Estimates for ideal, clean interfaces

formula	functional	work of separation [J/m²]
hexagonal Ru(0001)/hexagonal NbSi2(0001) interface	estimated r²SCAN+rVV10	5.56